1. Al6 Hf1 Zn6 [No. 71]: ML-DFT-r2SCAN rms Fermi velocity 7.26 ×10⁵ m/s